Properties predicted by machine learning for real and hypothetical materials (not simulated directly).

* AuPt5Pd6FeIn (P4/mmm): ML-r2SCAN bandwidth of hyperbolic dispersion 0.000 eV
* NiInP (P4/nmm): ML-r2SCAN bandwidth of hyperbolic dispersion 0.000 eV
* Ti5Au2N4 (R-3m): ML-r2SCAN bandwidth of hyperbolic dispersion 0.000 eV
* TiAgS2 (P63/mmc): ML-r2SCAN bandwidth of hyperbolic dispersion 0.001 eV
* NiCu3Al2 (Cmmm): ML-r2SCAN bandwidth of hyperbolic dispersion 0.000 eV
* Th16TeAs12Se3 (P63/mmc): ML-r2SCAN+rVV10 bandwidth of hyperbolic dispersion 0.000 eV
* Cu7AgSe14Br8O2 (P21/c): ML-r2SCAN+rVV10 bandwidth of hyperbolic dispersion 0.005 eV
* Ag12InCo4Th7 (P4/m): ML-r2SCAN bandwidth of hyperbolic dispersion 0.000 eV
* Bi2NaNi (P-3m1): ML-r2SCAN bandwidth of hyperbolic dispersion 0.001 eV
* Au6InSb (P4/mmm): ML-r2SCAN bandwidth of hyperbolic dispersion 0.000 eV
* AuAgInFe (P4mm): ML-r2SCAN bandwidth of hyperbolic dispersion 0.000 eV
* Sn2Zn4RhLa2 (I4/mmm): ML-r2SCAN bandwidth of hyperbolic dispersion 0.000 eV
* Pt2IrRh (R3m): ML-r2SCAN bandwidth of hyperbolic dispersion 0.000 eV
* Ni13Fe3Hf2Lu (P4/mmm): ML-r2SCAN bandwidth of hyperbolic dispersion 0.000 eV
* Lu2AlIr (P4/mmm): ML-r2SCAN bandwidth of hyperbolic dispersion 0.000 eV
* Sc4GeTeSe2 (P2/m): ML-r2SCAN bandwidth of hyperbolic dispersion 0.016 eV
* MgEu2 (P63mc): ML-r2SCAN bandwidth of hyperbolic dispersion 0.000 eV
* IrMn8Si2 (C2/m): ML-r2SCAN bandwidth of hyperbolic dispersion 0.000 eV
* Mo6Co6Fe7V6 (Cmc21): ML-r2SCAN bandwidth of hyperbolic dispersion 0.000 eV
* Ru2SrGe3 (Cmcm): ML-r2SCAN bandwidth of hyperbolic dispersion 0.000 eV
* CuNi4Co4 (I4/mmm): ML-r2SCAN bandwidth of hyperbolic dispersion 0.000 eV
* Pt2Fe2Al (I4/mmm): ML-r2SCAN bandwidth of hyperbolic dispersion 0.000 eV
* Sc4HfRh5 (P4/mmm): ML-r2SCAN bandwidth of hyperbolic dispersion 0.000 eV
* DyAg3Pd2 (P6/mmm): ML-r2SCAN bandwidth of hyperbolic dispersion 0.000 eV